Machine-learning estimates, not calculations

α-quartz SiO2 [P3221], Li in place of one Si atom next to interstitial H
functional: ML-estimated HSE06
remark: shallow levels aren't counted
+2/+1 charge-state transition energy above the VBM: 0.24 eV

θ-Al2O3 [C2/m], extra, interstitial Cu atom beside Ti substituting for Al
functional: surrogate HSE06
remark: shallow levels aren't counted
transition level above valence band (0/-1): 6.43 eV

baddeleyite-type HfO2, Nb substituting for Hf next to Ta at a Hf site
functional: surrogate HSE06
remark: shallow levels aren't counted
thermodynamic 0/-1 level above the valence band: 4.75 eV